Compound  Space group  System  Theory  Remark  Result
Y₂Hf₆Mg₄In₃Cu₂  P2₁/m, No. 11  -  ML-r2SCAN  -  bulk modulus under hydrostatic loading 78 GPa
MgNiSiO4  Pnma  -  ML-r2SCAN+U and HSE06  -  frequency of the most intense IR-active phonon 879 1/cm
MgV₂Se₂O₁₀  P-1, No. 2  300 K  ML-r2SCAN+U  -  median speed of heat-carrying phonons 2.90 km s⁻¹
MgTcF6  P-31c  -  ML-r2SCAN+U  -  hole effective mass along [001] 17.5 m_0
ZrZn₁₀Pt₅Pb₂  Cmmm, No. 65  -  ML-r2SCAN  -  450 nm reflectance 57.0 %
a-Hf₀.₆₉Ca₀.₂₄Sr₀.₀₇O₁.₆₉  -  -  ML-r2SCAN+rVV10  a learned potential made the glass  mean cation coordination number 6.24
Nb4PtMn  F-43m  -  ML-r2SCAN  -  net spin moment 0.001 μB/atom
CaSc₄Se₅  I4/m, No. 87  -  ML-r2SCAN+rVV10  -  solar absorptivity of the opaque material 44.2 %